Learned estimates of DFT results for materials that may not exist:

ML-r²SCAN+rVV10 gives V2Se3O14 in C2/m a bulk modulus of 34.8 GPa.
ML-r²SCAN+rVV10 gives a dilute Ga impurity in elemental antimony (Sb) in R-3m a heat of solution from its element of 0.24 eV.
ML-DFT-r2SCAN predicts that Ru13Ge3 in Pm-3m has a mean linear thermal expansion at 300 K of 8.8 ppm/K.
ML-DFT-HSE06 gives PbHBrF2 in P2_1/m an estimated band gap of 4.39 eV.
ML-DFT-HSE06 predicts that amorphous Ge0.01Si0.16S0.83 (remark: a learned potential made the glass) has an estimated gap without tail states of 3.46 eV.
ML-DFT-r2SCAN predicts that Na6SnO5 in I4mm (remark: without LO-TO splitting) has a highest zone-center phonon frequency of 595 cm⁻¹.
ML-r²SCAN+rVV10 gives a Fe(110)/Ti2N(111) stack (remark: this method failed a lab check) a work of separation of 3.54 J/m².
ML-r²SCAN+rVV10 predicts that the (0001) facet of Bi2Mg5Te8 in P-3m1 has an ionization potential of 5.27 eV.
ML-DFT-r2SCAN gives paired Ac-on-Se and Se-on-Ac antisites in Ac3Se4 in I-43d (charge: 0) an energy to exchange two nearby atoms of 6.06 eV.
ML-DFT-HSE06 gives fluorine at the selenium position in ullmannite-type BiIrSe (remark: further charges may be stable) a transition level above valence band (+1/0) of 1.06 eV.
ML-DFT-HSE06 predicts that Cu3Se2S in Cmcm has an estimated band gap of 0.00 eV.
ML-DFT-r2SCAN gives Mo3Rh10Nb20Si6 in I4/mmm an estimated band gap of 0.00 eV.